# ML estimates for possibly hypothetical materials (not calculations)

formula & space group & functional & remark & result \\
\hline
amorphous Te$_{18.9}$Ge$_{8.6}$Nb$_{3.3}$Al$_{2.3}$O$_{66.8}$ & - & ML-r2SCAN with HSE06's shift & a learned potential made the glass; this method failed a lab check & estimated Tauc gap 3.81 eV \\
amorphous (Al$_{0.82}$La$_{0.18}$)$_{2}$O$_{3}$ & - & ML-r2SCAN+rVV10 & a learned potential made the glass & formation energy -3.35 eV/atom \\
Mg0.375Cd0.125Zn0.5O/In0.125Al0.3125Ga0.5625N on GaN(0001) & - & ML-HSE06+SOC & this method failed a lab check & hole barrier from the first layer into the second -0.14 eV \\
LiCr$_{5}$Te$_{8}$ & No. 12 & ML-r2SCAN+rVV10 & - & estimated band gap 0.00 eV \\